ML estimates for materials that may not exist

ML-HSE06 hybrid DFT run on NaLiSiF6 (Pn-3), (100) surface, from the bulk band edges finished: ionization energy = 10.61 eV
ML-r2SCAN meta-GGA run on tetragonal SnMgCu2Te4 (I-42m, No. 121), (301) slab, from the bulk band edges finished: ionization energy = 5.09 eV
ML-r²SCAN+U run on MnW7O24 (P-1), (001) surface, from the bulk band edges finished: ionization energy = 8.28 eV
ML-r²SCAN+rVV10 run on orthorhombic Ca(OH)2·H2O (Pmc2_1, No. 26), (120) slab, from the bulk band edges finished: ionization energy = 5.76 eV
ML-HSE06 hybrid DFT run on Ca2ZrO4 (Pnma), (101) surface, from the bulk band edges finished: ionization energy = 5.70 eV
ML-r2SCAN meta-GGA run on orthorhombic CdBa2As2 (Pmmn, No. 59), (110) slab, from the bulk band edges finished: ionization energy = 2.81 eV
ML-r2SCAN meta-GGA run on monoclinic WZnCa2O6 (P2_1/c, No. 14), (10-1) slab, from the bulk band edges finished: ionization energy = 6.95 eV
ML-r²SCAN+rVV10 run on monoclinic Hg8Zn2Ba9Te17 (P2_1/c, No. 14), (100) slab, from the bulk band edges finished: ionization energy = 4.69 eV
ML-HSE06 hybrid DFT run on C12H22BaO14 (C2), (100) surface, from the bulk band edges finished: ionization energy = 6.86 eV
ML-r2SCAN meta-GGA run on tetragonal UBaRbSe4 (I4mm, No. 107), (103) slab, from the bulk band edges finished: ionization energy = 4.92 eV
ML-HSE06 hybrid DFT run on Na2Nb2Ga2Te11Se2 (Cc), (110) surface, from the bulk band edges finished: ionization energy = 5.21 eV
ML-HSE06 hybrid DFT run on orthorhombic HfFe2O5 (Cmcm, No. 63), (111) slab, from the bulk band edges finished: ionization energy = 7.12 eV